The following values are all machine-learning estimates of the named functional's results, rather than calculations or measurements. Some random noise has been added.

Within the estimated HSE06 hybrid DFT approximation, the pair binding energy (energy of the isolated neutral defects minus that of the neutral pair) for a pair of adjacent defects in monolayer MoSe2 comprising the Sn_Mo substitutional defect and Bi on the Mo sublattice takes the value about 0.9 eV.
Estimated HSE06 hybrid DFT total complex binding energy (summed formation energies of the neutral constituents minus that of the neutral cluster) for a monovacancy with two N and two Mg substituted in its first shell in diamond-cubic Ge: 4.7 eV.
If you need the segregation energy (final minus initial energy as the dopant leaves the semiconductor interior for the best interface site) for the ScGe/Si(001) interface with a single Zn atom replacing Si (remark: an idealized interface), estimated r2SCAN meta-GGA gives about -1.7 eV.
With exchange and correlation described by estimated r²SCAN+rVV10, the work of separation (relaxed, with the impurity staying on whichever surface gives the lower energy) for Ce(001) in contact with Zr-terminated ZrB2(0001) across an interface containing B at a coverage of 0.80 ML (remark: this method has passed no lab check, and failed one on pairs that react) is 3.47 J/m2.
For the Au_i defect at the buried interface of Si0.7Ge0.3O2-covered Si(001) (remark: an idealized interface; a learned potential made the glass), the estimated r2SCAN meta-GGA energy of segregation (dopant at the optimal interface site minus dopant in the semiconductor) is -2.2 eV.
The binding energy (> 0 is attractive) for neutral defects obtained with estimated HSE06 hybrid DFT for the boron–arsenic complex (B_i–As_Te) in cubic cadmium telluride is 2.29 eV.
For Sn on Si's site next to interstitial Pd in diamond cubic Si (Fd-3m), we find the estimated HSE06 hybrid DFT E<sub>b</sub> (positive means attraction) for neutral pair from neutral constituents to be 0.23 eV.
Estimated HSE06 hybrid DFT predicts the binding energy (positive if they attract) (between neutral defects) for the Cd-Na pair (Cd_{Al}–Na_{i}) in alpha-Al2O3 to be 6.9 eV.
